Machine-learning estimates, not calculations

* Pnma NiGe(011) with a Pnma TiSi(001) overlayer: surrogate r2SCAN+rVV10 work of separation 2.17 J/m²
* Fddd TiSi2(111) with a Pm-3m LaSn3(100) overlayer: surrogate r2SCAN+rVV10 work of separation 1.83 J/m²
* Pm-3n V3Si(111) with a Fd-3m LaPt2(111) overlayer: surrogate r2SCAN+rVV10 work of separation 3.08 J/m²
* I4/mmm TiH2(112) on P63/mmc Mg(0001): surrogate r2SCAN+rVV10 work of separation 1.47 J/m²
* P63/mcm Zr5Al3C(10-10) with a Fm-3m Cu(100) overlayer: surrogate r2SCAN+rVV10 work of separation 3.33 J/m²
* Pbcn CaNb2O6(100) with a Cmcm SrSn(001) overlayer: surrogate r2SCAN+rVV10 (remark: this method failed a lab check: work of separation) work of separation 1.33 J/m²
* Im-3m W(110) with a P63/mmc Pt2B(0001) overlayer: surrogate r2SCAN+rVV10 work of separation 5.36 J/m²
* P63/mmc Ti2AlC(0001) on R-3m HgIn(01-12): surrogate r2SCAN+rVV10 work of separation 3.12 J/m²